Surrogate-model predictions

ML-estimated HSE06 run on crystalline InGaZnO4, with Ga and Zn ordered in rows, Sc occupying one In site next to a single Fe interstitial finished: binding energy (positive if they attract) (Sc_In(0) + Fe_i(+1) → Sc_In–Fe_i(+1)) = 0.14 eV
estimated HSE06 run on wurtzite GaN, Ca atom occupying a Ga site paired with substitutional W on the Ga sublattice (remark: shallow levels aren't counted) finished: transition level below conduction band (+1/0) = 0.82 eV
ML-estimated HSE06 run on beta-Ga2O3 (space group C2/m), nearest-neighbour pair of a single C interstitial and substitutional N on the O site finished: energy gain upon N_O(+1) + C_i(+2) → N_O–C_i(+3) = 0.34 eV
surrogate HSE06 run on zinc-blende ZnS, Ti_Zn-O_i pair (remark: shallow levels aren't counted) finished: transition level for 0/-1 relative to the VBM = 2.15 eV
ML-HSE06 run on rhombohedral LaAlO3, complex of Cd substituting for La and F at an O site finished: binding energy of the +2 complex = 0.06 eV
ML-predicted HSE06 run on HfZrO4 (space group Pc), F on O's site next to interstitial N, an ordered alloy (remark: shallow levels aren't counted) finished: transition level above valence band (0/-1) = 5.03 eV
ML-estimated HSE06 run on monoclinic HfO2 (space group P21/c), Be_Hf-P_O pair finished: binding energy of the complex formed via Be_Hf(0) + P_O(+5) → Be_Hf–P_O(+5) = 5.47 eV
estimated HSE06 run on diamond cubic Si (space group Fd-3m), Na atom at an interstitial site beside Te in place of one Si atom finished: neutral binding energy = 0.41 eV